- AlGeCN (P3m1), (11-20) surface: ML-GGA-PBEsol valence band maximum below the vacuum level 5.32 eV
- Cs2ZrSnTe4 (P2/c): ML-r2SCAN+rVV10 m_h* 0.44 m₀
- Rh₄Pt₃Zn₅Mg₁₀Y₄ (P3m1): ML-r²SCAN ΔH_f -0.59 eV atom⁻¹
- a-Si–Y–B–O (23.3 at.% Si, 7.1 at.% Y, 4.9 at.% B and 64.7 at.% O): ML-r2SCAN+rVV10 (remark: a learned potential made the glass) per-atom formation energy -3.08 eV atom⁻¹
- Zn₂CuAsO₆ (C2/c), arsenic interstitial: ML-HSE (remark: further charges may be stable) (-/0) thermodynamic transition level above the valence band edge 2.36 eV
- AlGaRb₂Se₄ (I4̄2m), (110) face: ML-r²SCAN valence band maximum below the vacuum level 3.40 eV
- GaMnRu₂ (Fm3̄m), (110) face: ML-RPBE RPBE ΔE_ads(*C) 1.29 eV
- Cd3MgTe4 (I-42m): ML-r2SCAN, with PBEsol+U's ε∞ ε(0) 10.2
- BiCr₃Ce₂Te₉ (Pnma): ML-HSE predicted VBM–CBM gap 0.00 eV
- Sc₄Co (Pnnm): ML-r²SCAN average linear thermal expansivity at room temperature 10.2 ×10⁻⁶ K⁻¹
- Ba₃As₁₄ (P2₁/c), indium dopant on an arsenic site, growth conditions most conducive to defect formation: ML-r2SCAN+rVV10 with HSE06 band edges (remark: further charges may be stable) formation energy for E_F in the middle of the band gap 1.12 eV
- barium dioxide (BaO₂) (I4/mmm), iodine dopant on an oxygen site: an ML model of the study of a defect (r2SCAN, against HSE06's band edges) (remark: further charges may be stable) ΔH_f of the defect at E_F = E_VBM + E_g/2 in its most favorable growth limit 3.84 eV